Machine-learning estimates, not calculations

{"compound": "orthorhombic PtGe (101) on a hexagonal LaSeF (10-12) substrate", "method": "ML-predicted r2SCAN+rVV10", "remark": "this method failed a lab check: work of separation", "work of separation [J/m²]": 1.16}
{"compound": "orthorhombic SiB3 (100) on a cubic ZnTe (110) substrate", "method": "ML-predicted r2SCAN+rVV10", "work of separation [J/m²]": 1.78}
{"compound": "cubic LaMg (100) on a hexagonal Tm (0001) substrate", "method": "ML-predicted r2SCAN+rVV10", "work of separation [J/m²]": 1.9}
{"compound": "Pt3Sn (111) coating on KBr (001)", "method": "ML-predicted r2SCAN+rVV10", "remark": "this method failed a lab check: a work of adhesion's change between two substrates", "work of separation [J/m²]": 0.49}
{"compound": "Fm-3m Cu(110) on P2/c ScTaO4(010)", "method": "ML-predicted r2SCAN+rVV10", "remark": "this method failed a lab check: work of separation", "work of separation [J/m²]": 1.03}
{"compound": "tetragonal CdAs2 (100) on a tetragonal Ag2BaGeS4 (110) substrate", "method": "ML-predicted r2SCAN+rVV10", "work of separation [J/m²]": 0.83}
{"compound": "Pm-3m ScPd3(110) on Pm-3m CoAl(110)", "method": "ML-predicted r2SCAN+rVV10", "work of separation [J/m²]": 3.95}
{"compound": "hexagonal ThIr5 (10-10) on an orthorhombic Pt2Ge3 (001) substrate", "method": "ML-predicted r2SCAN+rVV10", "work of separation [J/m²]": 3.19}
{"compound": "cubic BAs (110) on a monoclinic Nb2O5 (100) substrate", "method": "ML-predicted r2SCAN+rVV10", "work of separation [J/m²]": 1.31}
{"compound": "P4/mmm PdHg(101) on Pm-3m BaNbO3(100)", "method": "ML-predicted r2SCAN+rVV10", "work of separation [J/m²]": 1.43}
{"compound": "TaN (10-10) (P-62m) on a tetragonal MgSiAs2 (100) substrate", "method": "ML-predicted r2SCAN+rVV10", "remark": "this method failed a lab check: work of separation", "work of separation [J/m²]": 3.01}
{"compound": "monoclinic Gd3BiO3 (100) on a monoclinic Ba2Bi2O5 (100) substrate", "method": "ML-predicted r2SCAN+rVV10", "work of separation [J/m²]": 1.12}